Approximate values from a learned model for real and hypothetical materials (not calculations).

ML-r2SCAN + spin-orbit coupling gives triclinic HgB$_4$O$_6$Cl$_2$ in P-1 a hole-band spin splitting of 0.00 meV.
ML-r2SCAN + spin-orbit coupling gives monoclinic Eu$_3$H$_5$I in P2/c a hole-band spin splitting of 0.01 meV.